Q: What does ML-HSE06 give for Na2CdTiO4 (P4122)?
A: The estimated band gap is 4.13 eV.

Q: What does ML-r2SCAN give for the (010) surface plane of GeNa2S4Sr (Fmm2, #42)?
A: The ionization potential is 4.83 eV.